## Rh(111) on LaAlO3(11−20) (rhombohedral perovskite structure)
ML-r2SCAN+rVV10 results
remark: this method failed a lab check
work of separation: 1.49 J/m²

## AgTe homobilayer
ML-r2SCAN+rVV10 results
remark: this method failed a lab check
work of separation: 0.366 J/m²

## Co3TiS5 (P-3m1)
ML-r2SCAN+rVV10 results
shear modulus: 55 GPa

## interface between crystalline NbTaN2 and HfSiO4
ML-r²SCAN results
remark: a learned potential made the glass
unrelaxed work of separation: 0.75 J/m²

## LaPO4 (I41md)
ML-HSE06, on the structure from r2SCAN results
electronic permittivity: 3.00

## Cu2CdGeSeS3 (Cm), (001)-oriented surface
ML-r2SCAN+rVV10 results
surface energy: 0.52 J/m2

## Pb7Br2F12 (P-6)
ML-HSE06 results
electronic permittivity: 3.75

## orthorhombic BaGeO3(001)/cubic BaSnO3(100) heterojunction
ML-r2SCAN+rVV10 with HSE06 band edges results
valence offset (film less substrate): -0.75 eV